Output of a DFT surrogate for known or invented materials (not calculations).

ML-DFT-r2SCAN gives RbCO2F (P21/m) an electron effective mass of 0.69 m₀. ML-DFT-r2SCAN gives the (110) face of IrSnAs (Pmn21) a surface formation energy of 1.18 J/m².